Compound  Space group  Case  Functional  Ionization potential [eV]
Co2H9C4SN7  P-3  (0001) surface, from the bulk band edges  ML-r²SCAN  5.11
Cs2Ba5B2PbS10  P-62m  (11-21) surface, from the bulk band edges  ML-r2SCAN+rVV10  4.19
Ag3NbSe4  P-43m  (221) surface, from the bulk band edges  ML-r²SCAN  4.97
Sr7Sb2Se21S3  Cmce  (010) surface, from the bulk band edges  ML-HSE  5.54